ML estimates

Calculations on Ca₃Sb₂ in No. 148 with ML-r2SCAN+rVV10 yield a predicted bandgap of 1.18 eV.